Output of a DFT surrogate:

When Ca<sub>7</sub>Ti<sub>2</sub>H<sub>7</sub>C<sub>3</sub>N<sub>13</sub> [Cc, no. 9] is calculated with ML-r2SCAN meta-GGA, the vibrational free energy (100 K) is 124 meV/atom.

We ran ML-r2SCAN meta-GGA on Zr6GeTa2O18 [P21] and found that its vibrational free energy (100 K) is 66 meV/atom.

We ran ML-r²SCAN+U+rVV10 on Mn2F7 [C2/c] and found that its vibrational free energy (100 K) is 57 meV/atom.

When Hf<sub>2</sub>NbNi<sub>3</sub> [P-3m1, no. 164] is calculated with ML-r2SCAN meta-GGA, the vibrational free energy (100 K) is 22 meV/atom.

We ran ML-r2SCAN meta-GGA on ordered Cd<sub>0.5</sub>Zn<sub>0.5</sub>S [P-4m2, no. 115] and found that its vibrational free energy (100 K) is 31 meV/atom.

We ran ML-r²SCAN+U on AcSnBO<sub>5</sub> [P3<sub>1</sub>, no. 144] and found that its vibrational free energy (100 K) is 78 meV/atom.

We ran ML-r2SCAN meta-GGA on La<sub>4</sub>B<sub>3</sub>N [Pm-3m, no. 221] and found that its vibrational free energy (100 K) is 40 meV/atom.

When Na<sub>2</sub>P<sub>2</sub>O<sub>5</sub>F<sub>2</sub> [C2/c, no. 15] is calculated with ML-r2SCAN meta-GGA, the vibrational free energy (100 K) is 80 meV/atom.

When As<sub>4</sub>P<sub>2</sub>O<sub>15</sub> [R-3c, no. 167] is calculated with ML-r2SCAN meta-GGA, the vibrational free energy (100 K) is 91 meV/atom.

When Hf<sub>2</sub>Zr<sub>4</sub>AlFe<sub>2</sub>Co<sub>6</sub>Sb<sub>3</sub> [Cc, no. 9] is calculated with ML-r2SCAN meta-GGA, the vibrational free energy (100 K) is 33 meV/atom.

We ran ML-r2SCAN meta-GGA on Y<sub>6</sub>NiSn<sub>2</sub>S<sub>14</sub> [P3, no. 143] and found that its vibrational free energy (100 K) is 33 meV/atom.

When Al<sub>6</sub>Ag<sub>2</sub>Au<sub>3</sub> [Imma, no. 74] is calculated with ML-r2SCAN meta-GGA, the vibrational free energy (100 K) is 27 meV/atom.